Neural-network predictions for real and hypothetical materials (not first-principles results):

## Mg in Pt at 450 K
ML-r2SCAN results
grain boundary segregation free energy: 0.00 eV

## Y2VSe [Cmcm]
ML-r2SCAN results
ω<sub>p</sub>: 1.96 eV

## Co2VNi [Ama2]
ML-r2SCAN results
ΔE<sub>f</sub>: -0.11 eV per atom

## tetragonal Ba<sub>2</sub>Mg [No. 123]
ML-r2SCAN results
ω<sub>p</sub>: 2.65 eV

## monolayer PtSe2 on NbSe2
ML-r2SCAN+rVV10 with HSE06 band edges results
remark: this method failed a lab check
n-type Schottky barrier: 1.34 eV

## cubic Bi<sub>12</sub>HfO<sub>20</sub> [No. 197]
ML-r2SCAN results
electronic contribution to the dielectric constant: 5.67

## orthorhombic cesium tin triiodide [No. 62], (100) slab, from the bulk band edges
ML-HSE06 results
IP: 5.56 eV

## hexagonal BeO (11-20) contacted by fcc Pd (110)
ML-r2SCAN+rVV10 with HSE06 band edges results
remark: this method failed a lab check
n-type Schottky barrier: 5.41 eV

## amorphous As23Ga6Se52Te19
ML-r2SCAN+D3 results
remark: a learned potential made the glass
predicted band gap excluding tail states: 1.32 eV

## monoclinic Li<sub>4</sub>SnOsO<sub>6</sub> [No. 5]
ML-HSE06 results
electronic contribution to the dielectric constant: 4.29

## Na6Tl9Sb5Se20 [I-43m]
ML-r2SCAN results
r2SCAN high-frequency relative permittivity: 7.34

## monoclinic CoTi<sub>4</sub>S<sub>8</sub> [No. 12]
ML-r2SCAN, quasi-harmonic to first order results
mean linear thermal expansion coefficient at 300 K from r2SCAN: 15.6 ppm/°C

## YPd9Au2 [P4/mmm], (101) surface
an ML model of the study of adsorption in HSE06+D4 (starting from r2SCAN+rVV10's structures) results
E<sub>ads</sub> of CO (HSE06+D4): -2.27 eV

## Si<sub>0.4375</sub>Ge<sub>0.4375</sub>Sn<sub>0.125</sub>/SiGe (Ge content 50%) heterojunction on a (001) Ge substrate
ML-HSE06 + SOC results
remark: this method failed a lab check
band offset VBM(Si<sub>0.4375</sub>Ge<sub>0.4375</sub>Sn<sub>0.125</sub>) − VBM(Si<sub>0.5</sub>Ge<sub>0.5</sub>): 0.12 eV

## monoclinic NaMn<sub>3</sub>V<sub>4</sub>O<sub>12</sub> [No. 12]
ML-r2SCAN+U results
ΔE<sub>f</sub>: -2.33 eV per atom

## YTaO<sub>4</sub> (−111) (M′-fergusonite structure) with a Ru (0001) overlayer
ML-r2SCAN+rVV10 with HSE06 band edges results
n-type Schottky barrier: 1.98 eV

## AlAs/InSb on GaAs(001)
ML-HSE06 + SOC results
remark: this method failed a lab check
band offset CBM(InSb) − CBM(AlAs): -0.44 eV

## AgPdF5 [P-1], (010) surface, from the bulk band edges
ML-r2SCAN results
IP: 7.84 eV

## TbHg2 [P6/mmm], (11-20) surface
ML-r2SCAN results
specific surface energy: 0.99 J/m^2

## strontium lanthanum hafnium oxynitride glass (La/(Sr+La+Hf) = 0.37, Hf/(Sr+La+Hf) = 0.16, N/(N+O) = 0.49)
ML-r2SCAN with HSE06's shift results
remark: a learned potential made the glass; this method failed a lab check
predicted E<sub>g</sub> (Tauc): 2.66 eV

## tetragonal LiCdAlP<sub>2</sub> [No. 115], (112) slab
ML-RPBE results
*OH adsorption energy ΔE from RPBE: -0.31 eV

## 1L WSSe (Se side down)/Al (111) interface
ML-r2SCAN+rVV10 results
unrelaxed work of separation W<sub>sep</sub>: 0.38 J/m^2

## monoclinic C<sub>6</sub>H<sub>10</sub>N<sub>2</sub>S<sub>2</sub> [No. 15]
ML-r2SCAN+rVV10 results
electron band mass: 2.55 m_0

## scandium magnesium oxynitride glass (Mg/(Sc+Mg) = 0.33, N/(N+O) = 0.27)
ML-r2SCAN+rVV10 results
remark: a learned potential made the glass
mass density (ρ): 3.56 g/cm³